CdGaSbTe (space group R3m), (11-20) surface by an ML model of the study of adsorption in HSE06 (starting from r2SCAN+rVV10's structures) → DFT-HSE06 adsorption energy of atomic oxygen 1.12 eV
Sc6As2O (310) surface (space group C2/m) by ML-RPBE → E_ad of O using RPBE -3.66 eV
La2Cu2Al (space group P4/mbm), (100) surface by an ML model of the study of adsorption in HSE06+D4 (starting from r2SCAN+rVV10's structures) → HSE06-D4 adsorption energy of CO -2.10 eV
VTi2ZrC4 (110) surface (space group Cmmm) by an ML model of the study of adsorption in HSE06+D4 (starting from r2SCAN+rVV10's structures) → HSE06-D4 adsorption energy of CO -2.03 eV